# A fitted model's guesses for materials that may not exist (not simulated directly)

W(Ba) alloy at 750 K by ML-r2SCAN => segregation free energy at grain boundaries (ΔF_seg) -3.07 eV
SrO (Fm-3m), interstitial O, in the growth that favours it most by ML-r2SCAN with HSE06 band edges (remark: further charges may be stable) => defect formation energy at mid-gap 1.77 eV
PaCo3Te7PPt8 (Cm) by ML-r2SCAN => enthalpy of formation -0.36 eV atom⁻¹
Sr₆In₅Sn (Immm, #71), (011)-oriented surface by ML-r2SCAN => WF 2.95 eV
Mn (Fm3̄m, #225), isolated Cu solute atom by ML-r2SCAN => enthalpy of solution from the pure element 0.03 eV
YAu on AlN(10-10) by ML-r2SCAN with HSE06 band edges (remark: this method failed a lab check) => n-SBH 2.58 eV
NdYB₂N₄ (R32, #155) by ML-r2SCAN (remark: 4f levels left out) => estimated energy gap 2.72 eV
Ga₂Nb₄O₁₃ (C2/m, #12), (101)-oriented surface by ML-r2SCAN => specific surface energy 0.77 J m-2
Zr₆WN₈ (Fm3̄m, #225) by ML-r2SCAN => estimated energy gap 0.00 eV
BaSnS2 (C2/c) by ML-r2SCAN+rVV10 => shear modulus 13.7 GPa
Pb₃Ge (P4̄m2, #115) by ML-r2SCAN => resistivity ρ at 300 K 79 micro-ohm cm
Na2ZnF4 (P21/c), (10-1) surface by ML-r2SCAN => specific surface energy 0.48 J m-2